Estimated by a model fitted to DFT

face-centered cubic Au (110)/B3 AlSb (110) by ML-estimated r2SCAN+rVV10 (remark: this method failed a lab check: work of separation) => work of separation 1.62 J/m²
P-3m1 Mg3Sb2(10-11) on R-3m RbLaS2(10-14) by ML-estimated r2SCAN+rVV10 => work of separation 0.69 J/m²
hexagonal Hf5Al3N (10-10)/cubic spinel ZnAl2S4 (110) by ML-estimated r2SCAN+rVV10 (remark: this method failed a lab check: work of separation) => work of separation 1.55 J/m²
tetragonal CuAlS2 (110)/t-HfO2 (100) by ML-estimated r2SCAN+rVV10 => work of separation 1.88 J/m²